Machine-learning estimates, not calculations

| crystal | functional | remark | work of separation [J/m²] |
|---|---|---|---|
| orthorhombic HfSi(001)/tetragonal GeO$_{2}$(100) | ML-predicted r2SCAN+rVV10 | this method failed a lab check: work of separation | 1.5 |
| trigonal Se(10-10)/rhombohedral Cr$_{2}$O$_{3}$(0001) | ML-predicted r2SCAN+rVV10 | - | 0.6 |
| cubic RuAl(100)/hexagonal SrAg$_{5}$(10-10) | ML-predicted r2SCAN+rVV10 | - | 2.72 |
| orthorhombic CrSBr(001)/orthorhombic Si$_{2}$N$_{2}$O(110) | ML-predicted r2SCAN+rVV10 | - | 0.3 |
| Ca-terminated CaTiO$_{3}$(010) (orthorhombic perovskite type) covered by Ce(001) | ML-predicted r2SCAN+rVV10 | this method failed a lab check: a work of adhesion's change between two substrates | 1.31 |
| Pm-3m ScPt3(111) on P42/mnm SnO2(101) | ML-predicted r2SCAN+rVV10 | this method failed a lab check: work of separation | 2.78 |
| Fm-3m Au(100) on Pbcn AlTaO4(010) | ML-predicted r2SCAN+rVV10 | this method failed a lab check: work of separation | 0.76 |
| Pnnm OsAs2(010) on I4/mcm TlInSe2(100) | ML-predicted r2SCAN+rVV10 | - | 0.97 |
| hexagonal ZnS(10-10) [4H polytype]/orthorhombic V$_{2}$MoO$_{8}$(010) | ML-predicted r2SCAN+rVV10 | - | 0.94 |
| Fm-3m Ir(110) on Pnma Sr2Si(001) | ML-predicted r2SCAN+rVV10 | this method failed a lab check: work of separation | 3.19 |
| cubic Cu$_{3}$Au(100)/cubic VH$_{2}$(111) | ML-predicted r2SCAN+rVV10 | - | 2.65 |
| hexagonal CoSn(0001)/hexagonal MgMoN$_{2}$(10-10) | ML-predicted r2SCAN+rVV10 | this method failed a lab check: work of separation | 1.96 |